Rough figures, taken from calculations and perturbed at random.

Going by approximate HSE06, the migration barrier (in all three dimensions) for C migration by the vacancy mechanism in Y2O3 (Ia-3, bixbyite, on O's site, paired with a vacancy of O, charge 0) should be 2.41 eV.
The entry for Yb3Si5 on O-terminated diamond(110) (remark: this method failed its lab check) records the approximate r²SCAN with HSE06 band edges hole barrier as about 2.41 eV.
The approximate r2SCAN result for the energy relative to the main interface site (in place of Ga, in the second atomic layer of Al0.25Ga0.75As) of Fe in place of Al or Ga at the interface of Al0.25Ga0.75As on GaAs(001) (1.56×10¹⁴ per cm²) is about 0.01 eV.
This section concerns Al0.4375Ga0.5625P/AlAs0.0625P0.9375 on Al0.3125Ga0.6875P(001), whose electron barrier from the first layer into the second in approximate HSE06 with spin–orbit coupling is about -0.32 eV.
With approximate r2SCAN, the unrelaxed work of separation for Sc3Ir on amorphous HfO2 (remark: a learned potential made the glass) is 3.06 J/m².
Using approximate r²SCAN (VASP, on a learned potential's structure, cutoff ev: 450, mesh ang: 32), we find that the segregation energy per defect for a Σ5(310) boundary in Cu with C segregated interstitially at both position 1 and position 2 is about -0.56 eV.
Property: metastable transition level above valence band (+1/0); system: a substitutional oxygen impurity at the carbon site paired with a substitutional oxygen impurity at the carbon site in 4H-SiC (P6_3mc); approximate r2SCAN value: about 1.98 eV.
If you need the hole barrier from the lower sheet into the upper for a ZrSSe/HfSe2 heterobilayer (remark: this method failed a lab check: barrier for holes), approximate r²SCAN+rVV10 with HSE06 band edges gives -0.05 eV.
When a GaGeTe/phosphorene heterobilayer (remark: this method failed a lab check: barrier for holes) is treated with approximate r²SCAN+rVV10 with HSE06 band edges, the hole barrier from the lower sheet into the upper is -0.40 eV.
With the approximate HSE06 functional, the metastable transition level below conduction band (-2/-3) for a substitutional calcium impurity at the hafnium site paired with a fluorine interstitial in monoclinic HfO2 (remark: Ca_Hf–F_i can rearrange into a lower defect) works out to 3.72 eV.
Note that the approximate HSE06 with spin–orbit coupling hole barrier from the first layer into the second for GaSb/GaSb0.875As0.125, coherently strained to (001)-oriented InAs is 0.2 eV.
If approximate r2SCAN is used for Li_i at the GaP/Si(001) heterointerface (impurity sheet density 1.69×10¹⁴ cm⁻²), the resulting segregation energy (from the interior of GaP) is about -0.38 eV.
In the case of a substitutional carbon impurity at the oxygen site paired with a substitutional titanium impurity at the zirconium site in monoclinic ZrO2 (P2_1/c), the metastable transition level below conduction band (+3/+2) from approximate HSE06 is about 2.79 eV.
The entry for a ZrCoBi(110)/TiPtSn(110) stack records the approximate r²SCAN+rVV10 with HSE06 band edges valence offset (film less substrate) as about -0.52 eV.
Checked the approximate HSE06 binding energy (positive if they attract) (between neutral defects) for a substitutional antimony impurity at the silicon site paired with a silicon vacancy defect in zinc-blende SiGe (ordered alloy structure) (remark: Sb_Si–v_Si(0) can rearrange into a lower defect; Sb_Si–v_Si can rearrange into a lower defect) and got about 1.18 eV.
The approximate r²SCAN+rVV10 work of separation for Pmn21 AgCd2GaS4(100) on P21/c Ag2SiS3(001) is 0.68 J/m².
